Machine-learning estimates, not calculations

HfZrO4 (space group Pc), substitutional copper on the zirconium sublattice paired with yttrium at a hafnium site, an ordered alloy | ML-predicted HSE06 | binding energy of the pair in charge state -4: -0.24 eV
wurtzite GaN (space group P63mc), Fe on Ga's site next to Se on N's site | estimated HSE06 | binding energy in the neutral charge state: 1.39 eV